Machine-learning estimates for real and hypothetical materials (not simulated directly)

We ran ML-r2SCAN on AmSb5O12 (R-3m) and found that its electron effective mass m* is 9.2 m0.
We ran ML-HSE06 on Ba2IrPdN (P4/mmm) and found that its estimated energy gap is 0.00 eV.
We ran ML-r2SCAN on crystalline Os3NbN4 in contact with a-Al2O3, with 2 interfacial O atoms per nm² (remark: a learned potential made the glass) and found that its work per unit area to separate the interface without relaxation is 2.31 J/m^2.
We ran ML-r2SCAN on Sc2Pt5Zn (Pbam) and found that its modulus of rigidity is 82 GPa.